At the ML-DFT-PBEsol level, orthorhombic Co3Ge2As (space group Pnma) shows a room-temperature resistivity of 21 μΩ-cm.

According to ML-DFT-PBEsol, the (210) cubic V6AlSn surface (space group Pm-3) has a surface energy σ of 2.3 J m⁻².

According to ML-r2SCAN+rVV10 with HSE06 band edges, F-43m AlSb(110) on F-43m AlAs(110) has a valence-band offset (AlSb minus AlAs) of 0.6 eV.

At the ML-DFT-r2SCAN level, orthorhombic Be56Ge7N48Te (space group F222) shows a ΔE_f of -1.0 eV atom⁻¹.

At the ML-DFT-r2SCAN level, monoclinic Rb2Rh2IrSe6 (space group C2/m) shows an estimated electronic band gap of 0.3 eV.

According to ML-DFT-r2SCAN, amorphous 29.9Ta2O5·48.1SiO2·22.1MgO (remark: a learned potential made the glass) has a formation energy of -2.9 eV atom⁻¹.

At the ML-r2SCAN+U and HSE06 level, triclinic Fe4O3(NO4)2 (space group P-1) shows an ion-clamped dielectric constant of 4.0.

According to ML-DFT-r2SCAN, orthorhombic Pb2MoO6 (space group Pbcn) has a ΔE_f of -1.5 eV atom⁻¹.